# Surrogate-model predictions for known or invented materials (not calculations)

ML-r²SCAN+rVV10 run on TcAl2Sn (space group P-421m) finished: formation energy = -0.22 eV/atom
ML-r2SCAN run on ordered Hf0.5Zr0.5Co (space group I-43m, No. 217) finished: formation energy = -0.30 eV/atom
ML-r2SCAN run on ordered Sc0.2Ga0.8N (space group Cmc21, No. 36) finished: formation energy = -0.88 eV/atom
ML-r²SCAN+rVV10 run on TaNi2 (space group P6222, No. 180) finished: formation energy = -0.30 eV/atom
ML-r2SCAN run on Sr6Zn3Pd3CN2 (space group I4mm) finished: formation energy = -0.53 eV/atom
ML-r2SCAN run on NbV6Mo3C12 (space group C2/m, No. 12) finished: formation energy = -0.27 eV/atom
ML-r2SCAN run on V2Te2Cr (space group C2/m, No. 12) finished: formation energy = -0.40 eV/atom
ML-r²SCAN+rVV10 run on PtAg2 (space group I4/mmm, No. 139) finished: formation energy = 0.00 eV/atom
ML-HSEsol run on Zn7Cd8SnGe16Te32 (space group I-4m2, No. 119) finished: formation energy = -0.25 eV/atom
ML-r2SCAN run on Li2BO3 (space group P63/mmc, No. 194) finished: formation energy = -2.17 eV/atom
ML-r2SCAN run on Mn4Ga5Pd3Pt6 (space group P4/mmm) finished: formation energy = -0.65 eV/atom
ML-HSE06+D3 run on Sc2S3 (space group Fd-3m) finished: formation energy = -2.14 eV/atom